Estimates, from a fitted model

For each compound: ML-estimated Debye temperature [K]; ML-estimated rigidity [GPa]; ML-estimated melting point [K]; ML-estimated atomic volume [Å³]
CoGePdRu: 310 67 1400 13.33
CaCu: 240 15 850 25.1
Te₂SbAs: 180 19 740 29.2
FeOsCrSi: 440 130 1900 12.06
EuFePO0.96F0.04: 340 53 1700 16.36
YSi2Re3: 330 90 2400 16.25
SnSb₆Mo₄: 280 63 1500 21.4
LuH1.96N0.016Sb0.004: 370 56 1500 10.68
HfLaTa: 170 30 1800 25.3
Sr0.08Ho0.92: 160 20 1400 32.8
Tb₂AsSnO₇: 440 69 1900 12.77
CdLaSi2: 350 46 1500 21.8
NdRh2As2: 300 57 1800 17.69
TmGa₃Re: 300 65 1600 17.45
Ti0.911Rh0.089: 330 37 1600 17.03
YbCoIn₂ (Cmcm): 220 34 1100 20.7